Neural-network predictions for real and hypothetical materials (not simulated directly)

La₃RhC₄ [C2/m] | ML-r²SCAN | permittivity at 633 nm (ε1) -2.1
TiTaMnFe [P4mm] | ML-r²SCAN | permittivity at 633 nm (ε1) 18.7